Values estimated by a neural network for possibly hypothetical materials:

Task: estimate the ML-r²SCAN+rVV10 with HSE06 band edges result for BaMg₂P₂(0001) deposited on BAs(110).
Answer: valence offset (film less substrate) -0.02 eV

Q: What does ML-DFT-r2SCAN give for SiO₂/HfO₂ (amorphous, oxide dipole layer with Eu/Lu = 75/25) (remark: a learned potential made the glass; this method failed a lab check; the HfO2 is largely crystalline)?
A: The threshold shift is -0.379 V.

Task: estimate the ML-HSE06 with spin–orbit coupling result for the AlN/In₀.₀₆₂₅Al₀.₈₁₂₅Ga₀.₁₂₅N interface (substrate: GaN(0001)) (remark: this method failed a lab check).
Answer: electron barrier from the first layer into the second -0.63 eV

Task: estimate the ML-DFT-r2SCAN result for Bi₃Sb₃S₂O₁₅ in P2/c.
Answer: formation energy -1.43 eV/atom

Task: estimate the ML-DFT-r2SCAN result for MgZn5Ag6Ir in Imm2.
Answer: predicted band gap 0.00 eV

Task: estimate the ML-DFT-r2SCAN result for the (110) face of copper stannate in Ibca (from the bulk band edges).
Answer: ionization potential 6.35 eV

Task: estimate the ML-DFT-r2SCAN result for Co-Ta-Hf amorphous alloy (17 at.% Ta and 16 at.% Hf, balance Co) (remark: a learned potential made the glass).
Answer: density 12.19 g/cm³

Task: estimate the ML-DFT-r2SCAN result for ScY₂B₂ in I4/mmm.
Answer: plasma frequency 3.09 eV

Task: estimate the ML-DFT-r2SCAN result for neutral V_O in ULuO₂ in R3̄m (in the oxygen-rich limit).
Answer: formation energy 6.72 eV

Q: What does ML-DFT-r2SCAN give for the (010) face of Mn₂CoP₂N₂ in Pmmn?
A: The work function is 4.77 eV.

Q: What does ML-HSE06 with spin–orbit coupling give for the InₓAl₁₋ₓAs (x = 0.125)/In₀.₁₂₅Al₀.₈₇₅As₀.₉₃₇₅P₀.₀₆₂₅ interface (substrate: GaAs(001)) (remark: this method failed a lab check)?
A: The hole barrier from the first layer into the second is 0.04 eV.

Q: What does ML-r²SCAN+rVV10 give for the (001) face of CsLaS₄ in P4/nbm?
A: The surface energy is 0.40 J/m2.